ML-r2SCAN gives orthorhombic GaScSiH4SeO3 [I222, No. 23] (remark: without LO-TO splitting) a top zone-centre optical mode of 3350 cm^-1.
ML-r2SCAN gives a (102)-oriented surface of tetragonal Cd8Hg15Mg8BaTe32 [I-4, No. 82] a surface energy per unit area of 0.25 J/m².